Properties predicted by machine learning (not calculations)

Compound & Space group & System & Functional & Remark & Result \\
\hline
AgGaAl3 & P21/m & - & ML-r2SCAN meta-GGA & - & estimated band gap 0.00 eV \\
rhombohedral La10CrSn3Sb3Pt3 & #166 & - & ML-r2SCAN+rVV10 & - & bulk modulus 62 GPa \\
Sn0.07Ge0.06Te0.57S0.3 glass & - & - & ML-r2SCAN with HSE06's shift & a learned potential made the glass; this method failed a lab check & estimated Tauc gap 0.61 eV \\
Li6AlGa3N6 & P4/nnc & - & ML-HSE06 hybrid DFT & - & electronic permittivity 4.64 \\
monoclinic Ge2TeS & #6 & S-on-Ge antisite, growth conditions giving the lowest defect formation energy & ML-r2SCAN+rVV10 with HSE06 band edges & further charges may be stable & formation energy with Fermi level in mid gap 0.78 eV \\
Ta(110)–SrO-terminated cubic perovskite-type SrTiO3(001) interface & - & - & ML-r2SCAN+rVV10 & this method failed a lab check & work of separation 1.41 J/m² \\
Sb0.31Te0.27S0.42 glass & - & - & an ML model of a learned potential & - & density 4.79 g/cm³ \\
Ti-Zr-B-O glass (cation ratio Ti:Zr:B = 50:33:17) & - & - & ML-r2SCAN+rVV10 & a learned potential made the glass & density 4.25 g/cm³ \\
MoO(GeO4) & P212121 & - & ML-r2SCAN meta-GGA & - & mean lattice thermal conductivity with one isotope of each element at 300 K by the Boltzmann equation in r2SCAN 4.1 W/(m K) \\
Mg8Cd2SeS9 & P3m1 & (0001) surface & ML-r2SCAN meta-GGA & - & surface energy 0.50 J/m2 \\
cubic Ba2GaNbO6 & #225 & Nb-site W & ML-HSE06 hybrid DFT & further charges may be stable & transition level above valence band (0/-1) 4.25 eV \\
hexagonal SrCa3Sb4 & #189 & - & ML-r2SCAN meta-GGA & - & plasma frequency 1.28 eV \\
CsMo2O2(SbO4)(Sb2O7) & Pbcn & - & ML-r2SCAN+U & - & estimated band gap 2.59 eV \\
orthorhombic Na4Ag6Bi5Sb5S20 & #19 & - & ML-HSE06 hybrid DFT & - & estimated band gap 1.76 eV \\
monoclinic Na2PdF5 & #12 & at a temperature of 300 K & ML-r2SCAN+rVV10 & - & isotopically pure lattice thermal conductivity 1.74 W/(m K) \\
SnO monolayer in contact with ZrSiS & - & - & ML-r2SCAN+rVV10 with HSE06 band edges & this method failed a lab check & electron barrier 2.55 eV \\
monoclinic Gd3Te2Se2 & #12 & - & ML-r2SCAN+rVV10 & - & plasma frequency 2.46 eV \\
Fe0.57Co0.23Zr0.1B0.1 glass & - & - & ML-r2SCAN meta-GGA & a learned potential made the glass & formation energy 0.02 eV/atom \\
triclinic Lu3HfTe4 & #1 & (01-1) slab & ML-r2SCAN+rVV10 & - & work function 3.35 eV \\
monoclinic BaGa2(As2O7)2 & #9 & - & ML-r2SCAN meta-GGA & - & electron effective mass 0.44 m_e \\
TaTi4InSiPbC4 & P4/mmm & - & ML-r2SCAN meta-GGA & - & resistivity at 300 K 23.8 μΩ cm \\
bilayer TaNi2TeSe & - & - & ML-r2SCAN+rVV10 & this method failed a lab check & work of separation 0.366 J/m² \\
CaNi5 & P6/mmm & (11-21) surface & ML-RPBE & - & adsorption energy of C by RPBE 1.54 eV \\
rhombohedral Sr3Ga9Sn15Pd & #148 & - & ML-r2SCAN meta-GGA & - & estimated band gap 0.00 eV \\
CsCl-type NdZn(100) on zircon-type TbAsO4(100) & - & - & ML-r2SCAN+rVV10 with HSE06 band edges & this method failed a lab check; 4f levels left out & electron barrier 0.83 eV \\
rhombohedral AlP3O6F6 & #167 & - & ML-HSE06 hybrid DFT & - & estimated band gap 8.17 eV \\
hexagonal La5Ni9Sn10Rh6 & #189 & - & ML-r2SCAN meta-GGA & - & shear modulus 46.1 GPa \\
C15 YPt2(100) on monoclinic InGa3N4(010) [wurtzite (11-20)] & - & - & ML-r2SCAN+rVV10 with HSE06 band edges & this method failed a lab check & electron barrier 0.60 eV \\
Fm-3m KF(100) on F-43m CuI(100) & - & - & ML-r2SCAN+rVV10 with HSE06 band edges & - & valence offset (film less substrate) -3.80 eV \\
Bi(0001)–Sn-terminated 211 MAX-type Ti2SnC(0001) interface & - & - & ML-r2SCAN+rVV10 & this method failed a lab check & work of separation 0.68 J/m² \\
trigonal Na5Ag2PSe3S5 & #156 & - & ML-HSE06 hybrid DFT & - & electronic permittivity 4.64 \\
monoclinic Yb3Th3Sc3MnIn3Rh & #5 & - & ML-r2SCAN meta-GGA & - & formation energy -0.41 eV/atom \\